Surrogate-model predictions for possibly hypothetical materials (not simulated directly):

Crystal  Method  Remark  Gate threshold voltage shift [V]
a-SiO$_{2}$/(Ba,Ti)O$_{x}$/a-HfO$_{2}$ (interlayer with Ba:Ti = 50:50 and 3.6×10¹⁴ cations cm⁻²)  ML-r²SCAN  a learned potential made the glass; this method failed a lab check; the HfO2 is largely crystalline  -0.78